Calculated results with some random noise added

approximate HSE06 predicts that N on O's site next to a vacancy of O in monoclinic HfO2 has a (0/-1) level measured from the valence band maximum of 4.72 eV. approximate HSE06 predicts that a W atom occupying a Hf site beside substitutional La on the Hf sublattice in Hf0.5Zr0.5O2 in hafnia's polar orthorhombic form, with Hf and Zr in alternate (001) planes has a pair binding energy at total charge +2 of 0.76 eV. approximate HSE06 gives the C_Al-F_O pair in α-Al2O3 (remark: C_Al–F_O can rearrange into a lower defect) a binding energy of the +1 complex of 0.94 eV. approximate HSE06 gives a nearest-neighbor pair of a N_i interstitial and an extra, interstitial hydrogen atom in 4H-SiC (remark: N_i can rearrange into a lower defect) a binding energy of the +1 complex of 1.8 eV.